Predictions of a model fitted to DFT for known or invented materials (not simulated directly).

Q: What does ML-r2SCAN+U give for CaYCu4O6 in P4/mmm?
A: The Debye temperature is 437 K.

Q: What does ML-r²SCAN give for Sc8RhPd2 in C2/m?
A: The Debye temperature is 302 K.

Task: estimate the ML-r2SCAN+U result for AcNiTcO6 in P312.
Answer: Debye temperature 365 K

Q: What does ML-r²SCAN give for LaSbO in P4/nmm?
A: The Debye temperature is 270 K.

Task: estimate the ML-r²SCAN result for Sn6Pt2Ag in P-31m.
Answer: Debye temperature 181 K

Q: What does ML-r²SCAN give for Zn5Fe2Co3Pt30 in P4/mmm?
A: The Debye temperature is 299 K.

Q: What does ML-r²SCAN give for BaAgAu2O in P4/mmm?
A: The Debye temperature is 182 K.

Task: estimate the ML-r²SCAN result for Ca3Cu4In2 in C2/m.
Answer: Debye temperature 250 K

Q: What does ML-r2SCAN+rVV10 give for La2GaBiAs in P21/m?
A: The Debye temperature is 203 K.

Task: estimate the ML-r2SCAN+rVV10 result for Ba5Li4Ag6Se10 in R-3.
Answer: Debye temperature 227 K

Task: estimate the ML-r2SCAN+rVV10 result for Ag4ICl8 in C2/m.
Answer: Debye temperature 143 K

Task: estimate the ML-r²SCAN result for InAlIrO6 in Pc.
Answer: Debye temperature 530 K

Task: estimate the ML-r²SCAN result for SrMg7Sc2 in Immm.
Answer: Debye temperature 353 K

Q: What does ML-r²SCAN give for Ba2MgAg3Sn4 in P-4m2?
A: The Debye temperature is 201 K.

Task: estimate the ML-r²SCAN result for La4PtAg3 in P4/mmm.
Answer: Debye temperature 154 K

Task: estimate the ML-r²SCAN result for NbAl2C3 in P6_3/mmc.
Answer: Debye temperature 801 K

Q: What does ML-r2SCAN+rVV10 give for Ba2Sr6P8Pt3 in C2/m?
A: The Debye temperature is 286 K.

Task: estimate the ML-r²SCAN result for BaSc2H10C12O8 in P-1.
Answer: Debye temperature 359 K

Task: estimate the ML-r²SCAN result for Al6Fe3Si2B2 in Pmm2.
Answer: Debye temperature 711 K

Q: What does ML-r²SCAN give for Ho2Si2NiIr in P4/mbm?
A: The Debye temperature is 360 K.

Task: estimate the ML-r2SCAN+rVV10 result for C5H5SrIN3O in C2/m.
Answer: Debye temperature 245 K

Task: estimate the ML-r²SCAN result for LaHfPt2Al in I-4m2.
Answer: Debye temperature 177 K

Task: estimate the ML-r²SCAN result for CeMgTi7V14 in P-6m2.
Answer: Debye temperature 300 K

Task: estimate the ML-r2SCAN+rVV10 result for NiSb2Pd in Cmcm.
Answer: Debye temperature 262 K

Q: What does ML-r2SCAN+U give for MnFeF5 in C2/c?
A: The Debye temperature is 418 K.

Task: estimate the ML-r²SCAN result for CaAgGe3 in I4mm.
Answer: Debye temperature 208 K

Q: What does ML-r²SCAN give for Ca5Al2Sn in I4/mcm?
A: The Debye temperature is 289 K.

Task: estimate the ML-r²SCAN result for Ta2MoC2 in Immm.
Answer: Debye temperature 506 K

Task: estimate the ML-r2SCAN+rVV10 result for Be3SnGeRuSe2 in Pmn2_1.
Answer: Debye temperature 407 K

Task: estimate the ML-r²SCAN result for AgRuSbO6 in P-31c.
Answer: Debye temperature 327 K

Q: What does ML-r²SCAN give for K2Mg2Ge2O7 in P-31m?
A: The Debye temperature is 580 K.

Task: estimate the ML-r²SCAN result for Sr2Sc2O5 in P4/mmm.
Answer: Debye temperature 391 K